Neural-network predictions for known or invented materials

Task: estimate the ML-r2SCAN+rVV10 with HSE06 band edges result for a Ti5Si3(0001) (P63/mcm)/LuNbO4(010) (C2/c) stack (remark: this method failed a lab check).
Answer: Schottky barrier Φ_n 0.63 eV

Task: estimate the ML-r2SCAN+rVV10 with HSE06 band edges result for a TiRu(110) (Pm-3m)/La2TiO5(001) (Pnma) stack (remark: this method failed a lab check).
Answer: Schottky barrier Φ_n 0.95 eV

Task: estimate the ML-r2SCAN+rVV10 with HSE06 band edges result for a NbO(100) (Pm-3m)/SrMg2As2(0001) (P-3m1) stack (remark: this method failed a lab check).
Answer: Schottky barrier Φ_n 0.33 eV

Q: What does ML-r2SCAN+rVV10 with HSE06 band edges give for a ThGe(100) (Fm-3m)/Ar(110) (Fm-3m) stack (remark: this method failed a lab check)?
A: The Schottky barrier Φ_n is 3.04 eV.

Task: estimate the ML-r2SCAN+rVV10 with HSE06 band edges result for a TiC(100) (Fm-3m)/Pr2O2S(0001) (P-3m1) stack (remark: this method failed a lab check; 4f levels left out).
Answer: Schottky barrier Φ_n 1.75 eV

Task: estimate the ML-r2SCAN+rVV10 with HSE06 band edges result for a NiAl(110) (Pm-3m)/Mg4Ta2O9(0001) (P-3c1) stack (remark: this method failed a lab check).
Answer: Schottky barrier Φ_n 2.71 eV

Task: estimate the ML-r2SCAN+rVV10 with HSE06 band edges result for a LaPb3(110) (Pm-3m)/InAs(100) (F-43m) stack (remark: this method failed a lab check).
Answer: Schottky barrier Φ_n -0.39 eV

Task: estimate the ML-r2SCAN+rVV10 with HSE06 band edges result for P4/mmm FeNi(101) on P63mc GaN(0001)A (remark: this method failed a lab check).
Answer: Schottky barrier Φ_n 1.48 eV

Task: estimate the ML-r2SCAN+rVV10 with HSE06 band edges result for a CuAu(101) (P4/mmm)/MgBr2(0001) (P-3m1) stack (remark: this method failed a lab check).
Answer: Schottky barrier Φ_n 1.93 eV

Task: estimate the ML-r2SCAN+rVV10 with HSE06 band edges result for a SiTe2(0001) (P-3m1)/BaZnOS(010) (Cmcm) stack (remark: this method failed a lab check).
Answer: Schottky barrier Φ_n 2.06 eV

Task: estimate the ML-r2SCAN+rVV10 with HSE06 band edges result for Pm-3m ScRh3(100) on Fm-3m CdO(100) (remark: this method failed a lab check).
Answer: Schottky barrier Φ_n -1.07 eV

Q: What does ML-r2SCAN+rVV10 with HSE06 band edges give for a VH2(110) (Fm-3m)/KTaO3(110) (Pm-3m) stack (remark: this method failed a lab check)?
A: The Schottky barrier Φ_n is -0.17 eV.

Task: estimate the ML-r2SCAN+rVV10 with HSE06 band edges result for Pm-3m TiRu(100) on I-42d ZnSiAs2(100) (remark: this method failed a lab check).
Answer: Schottky barrier Φ_n 1.17 eV

Q: What does ML-r2SCAN+rVV10 with HSE06 band edges give for a NdMg2(110) (Fd-3m)/SrIn2P2(0001) (P63/mmc) stack (remark: this method failed a lab check; 4f levels left out)?
A: The Schottky barrier Φ_n is 0.73 eV.

Q: What does ML-r2SCAN+rVV10 with HSE06 band edges give for a Sn(101) (I41/amd)/Si3N4(10-10) (P63/m) stack, fit 2 (remark: this method failed a lab check)?
A: The Schottky barrier Φ_n is 3.83 eV.

Q: What does ML-r2SCAN+rVV10 with HSE06 band edges give for a Ca(100) (Fm-3m)/Ba2OTe(001) (P4/nmm) stack (remark: this method failed a lab check)?
A: The Schottky barrier Φ_n is -0.07 eV.